Surrogate-model predictions

When the -3 state of Re_Sc + V_Sc complex in bixbyite Sc2O3 is calculated with estimated HSE06, the diffusion barrier is 3.11 eV. When Zn in interstitial configuration in charge state 0 in SrTiO3 (space group I4/mcm) (tetragonal) is calculated with ML-estimated r2SCAN, the hopping barrier for long-range diffusion is 1.16 eV. When tellurium migration by the interstitial mechanism in HfO2 (space group Pca21) (polar orthorhombic, charge 0) is calculated with ML-HSE06, the energy barrier for diffusion (excluding formation) is 1.21 eV. When a Zn_Zr substitution beside Mo on the Zr site in monoclinic ZrO2 is calculated with ML-predicted HSE06, the binding energy of the neutral pair is 4.72 eV. We ran surrogate HSE06 on a nearest-neighbor pair of substitutional Te on the Si sublattice and a Sc atom occupying a C site in 4H-SiC (remark: shallow levels aren't counted) and found that its +3/+2 level, VBM-referenced is 0.31 eV. We ran ML-HSE06 on an extra, interstitial copper atom beside silicon substituting for aluminum in zinc-blende AlAs and found that its binding energy (attraction positive) for Si_Al(+1) + Cu_i(+1) → Si_Al–Cu_i(+2) is -0.3 eV. We ran ML-estimated HSE06 on an interstitial Co atom immediately neighbouring an extra Cl atom between lattice sites in cubic diamond (C) and found that its binding energy (positive if they attract) (Cl_i(-1) + Co_i(0) → Cl_i–Co_i(-1)) is 1.79 eV. We ran estimated HSE06 on a single Sc atom replacing Sn with an empty Sn lattice site as its nearest neighbour in litharge-type SnO and found that its binding energy (positive if they attract) (between neutral defects) is 1.33 eV. When lithium substituting for gallium next to a V_Ga vacancy in wurtzite GaN is calculated with ML-predicted HSE06 (remark: shallow levels aren't counted), the 0/-1 charge-state transition energy above the VBM is 1.27 eV. We ran estimated r2SCAN on interstitial Sb atoms in the +3 charge state in TiO2 (space group P42/mnm) (rutile) and found that its diffusion barrier is 1.53 eV. When an extra Na atom between lattice sites and the N_P substitutional defect on neighbouring sites in zinc-blende GaP (space group F-43m) is calculated with ML-estimated HSE06, the binding energy for E_F pinned at mid-gap is -0.03 eV. We ran ML-predicted HSE06 on interstitial Ba [+2] in Y2O3 (space group Ia-3) (bixbyite) and found that its migration energy is 1.81 eV. We ran ML-predicted HSE06 on Sb in interstitial configuration [+3] in WSe2 (bulk 2H) and found that its long-range migration barrier is 1.58 eV. When interstitially diffusing Br, q = -1 in α-quartz SiO2 is calculated with ML-estimated HSE06, the energy barrier for diffusion (excluding formation) is 0.21 eV. We ran ML-HSE06 on a single Li interstitial next to substitutional Cl on the O site in quartz-type GeO2 and found that its binding energy (positive if they attract) (Cl_O(+1) + Li_i(+1) → Cl_O–Li_i(+2)) is -0.65 eV. We ran ML-predicted HSE06 on an extra H atom between lattice sites paired with Te substituting for O at nearest-neighbour distance in wurtzite BeO and found that its binding energy evaluated at the valence band's top is -1.2 eV. When a nearest-neighbor pair of Ti at a Mg site and Ca on the Mg site in rock-salt MgO is calculated with estimated HSE06, the Fermi-level-dependent binding energy at the conduction band's bottom is 0.11 eV. When Te in place of one P atom beside a C_In substitution in zinc-blende InP is calculated with estimated HSE06 (remark: shallow levels aren't counted), the +2/0 level, VBM-referenced is 0.75 eV. When interstitially diffusing Ar in the 0 charge state in AlN (wurtzite) is calculated with surrogate HSE06, the diffusion barrier is 0.82 eV. We ran ML-estimated HSE06 on a complex of Ba at a Zr site and a Be atom occupying a Hf site in HfZrO4 (space group Pc) (an ordered alloy) (remark: shallow levels aren't counted) and found that its transition level above valence band (0/-2) is 1.5 eV. We ran ML-predicted HSE06 on interstitial N beside S substituting for N in β-Si3N4 (space group P63/m) and found that its binding energy (positive if they attract) (between neutral defects) is 3.68 eV. We ran ML-estimated HSE06 on Zn on Si's site next to interstitial vanadium (V, which isn't a vacancy) in diamond cubic Si (space group Fd-3m) (remark: shallow levels aren't counted) and found that its (+/0) donor level above the valence band is 0.44 eV. We ran ML-HSE06 on the Fe_Al-Mg_Al pair in corundum (Al2O3) (remark: shallow levels aren't counted) and found that its transition level for 0/-1 relative to the VBM is 1.68 eV. When the first-neighbour pair formed by the Ga_N substitutional defect and one S atom in place of a host N atom in cubic BN is calculated with surrogate HSE06, the binding energy with the Fermi level at the valence band's top is -1.29 eV.